Surrogate-model predictions

crystal & theory & work of separation [J/m²] \\
\hline
trigonal Sb2Te(0001)/hexagonal YGa2(0001) & estimated r2SCAN+rVV10 & 2.24 \\
cubic TiRu(111)/Td-TaIrTe4(001) & estimated r2SCAN+rVV10 & 2 \\